ML estimates for real and hypothetical materials.

Formula & Space group & Theory & Result \\
\hline
ordered Sc$_{0.125}$Ga$_{0.875}$N & Cm & ML-HSE06 & optical permittivity ε$_{opt}$ 5.29 \\
Li$_2$VCl$_6$ & R$\bar{3}$ & ML-r²SCAN and r²SCAN+rVV10 & optical permittivity ε$_{opt}$ 4.24 \\
LiMnNiF6 & P-31c & ML-r²SCAN+U and PBEsol+U & optical permittivity ε$_{opt}$ 2.78 \\
K10NbVO10 & R-3m & ML-r²SCAN & electronic part of the relative permittivity at the r²SCAN level 2.91 \\
CsBrO3 & R3m & ML-HSE06 & optical permittivity ε$_{opt}$ 2.66 \\
AgInPtS$_4$ & Imma & ML-HSE06 & optical permittivity ε$_{opt}$ 8.6 \\
KLiAlRhF$_9$ & Fdd2 & ML-r²SCAN & electronic part of the relative permittivity at the r²SCAN level 2.41 \\
HgGaAlGeAs4 & P-421m & ML-r²SCAN & electronic part of the relative permittivity at the r²SCAN level 13.5 \\
ordered GeS$_{0.5}$Se$_{0.5}$ & Pmc2$_1$ & ML-r²SCAN and r²SCAN+rVV10 & optical permittivity ε$_{opt}$ 11.9 \\
LaPtTaO$_6$ & P312 & ML-r²SCAN & optical permittivity ε$_{opt}$ 5.01 \\
Ca3Ga2P4 & Pnnm & ML-r²SCAN & electronic part of the relative permittivity at the r²SCAN level 8.8 \\
Rb2SnAs2O6 & P-3m1 & ML-HSE06 & optical permittivity ε$_{opt}$ 3.13 \\